These notes report only estimates from a machine-learned model of what the named methods would give, not calculations or measurements. Some random noise has been added.

The binding energy (positive if they attract) (between neutral defects) obtained with surrogate HSE06 for the Ba_In–Te_P complex in InP is about 1.54 eV.
In this work, the binding energy (drop in energy from two distant neutral defects to one neutral pair) for a defect pair in ML WSe$_2$ with an added S atom on top of the layer next to Al substituting for W at the surrogate HSE06 level is 0.8 eV.
For a pair of adjacent defects in ML MoS$_2$ comprising an extra Pt atom on the monolayer and an extra Ag atom on the monolayer, surrogate HSE06 gives the pair binding energy (neutral charge states, negative if unbound) as 1.66 eV.
We consider the Os(0001)/Co2Si-type Ni$_2$Si(210) junction incorporating a sheet density of 8.1e14 N atoms per cm² (remark: not checked against measurements), for which the surrogate r²SCAN interfacial work of separation (both surfaces relaxed, impurity retained by the one that binds it more strongly) is about 1.8 J m⁻².
For the solute segregation energy (energy with the dopant at its preferred interface site less that with it in the semiconductor) for the a-La$_{0.6}$Al$_{0.4}$O$_{1.5}$/Ge(001) interface with an extra Sc atom between lattice sites (remark: an idealized interface; a learned potential made the glass), the surrogate r²SCAN value is about -6.7 eV.
The surrogate HSE06 result for the binding energy (positive if they attract) (between neutral defects) of Br on Si's site next to Ta on Ge's site in zinc-blende SiGe (F-43m, an ordered alloy) is 0.9 eV.
Evaluating the segregation energy for the Mo (bcc)/Si(111) heterointerface hosting the Be_Si substitutional defect (remark: an idealized interface) with surrogate r²SCAN gives -1.47 eV.
Using surrogate HSE06, we find that the Eb for neutral defects (> 0 is attractive) for a pair made of a Co interstitial and a Li interstitial (Co_i–Li_i) in zinc-blende Si0.5Ge0.5 (atomically ordered alloy) is 1.1 eV.
